# ML estimates (not first-principles results)

crystalline TiAlN₂/silica interface; ML-r2SCAN (remark: a learned potential made the glass; this method failed a lab check); eWF 3.19 eV